# Machine-learning estimates for known or invented materials

Q: What does ML-r2SCAN+rVV10 with HSE06 band edges give for YbHg(110) [Pm3̄m] on a CdBr₂(0001) [P6₃mc] [4H polytype] substrate (remark: this method failed a lab check)?
A: The n-type SBH is 0.0 eV.